Estimated by a model fitted to DFT

compound, symmetry, case, method, remark, result
monoclinic HfO2, -, interstitial N atom paired with interstitial Na at nearest-neighbour distance, ML-HSE06, shallow levels aren't counted, +2/0 ionization level above the VBM 2.26 eV
α-Al2O3, -, Li on Al's site next to Zn on Al's site, ML-estimated HSE06, shallow levels aren't counted, thermodynamic charge transition level (-1/-2) from the valence band 1.65 eV
wurtzite GaN, P63mc, complex of a K_Ga substitution and W substituting for Ga, surrogate HSE06, shallow levels aren't counted, transition level above valence band (+1/0) 1.83 eV
m-ZrO2, -, Be on Zr's site next to Ti on Zr's site, ML-estimated HSE06, shallow levels aren't counted, transition level above valence band (+3/+2) 0.15 eV
silicon, -, single Te atom replacing Si as a nearest neighbour of one Ti atom in place of a host Si atom, ML-estimated HSE06, shallow levels aren't counted, thermodynamic +2/+1 level above the valence band 0.66 eV
β-Ga2O3, -, Se substituting for O in the first coordination shell of one H atom in an interstitial position, estimated HSE06, shallow levels aren't counted, transition level above valence band (+3/+1) 1.12 eV